Task: estimate the ML-HSEsol result for Ra2Sn3HgP6 in I-42d.
Answer: low-frequency dielectric constant 17.9

Q: What does ML-r²SCAN give for orthorhombic Cd1 F4 Na2 in Pnma?
A: The electron effective mass is 0.58 m_e.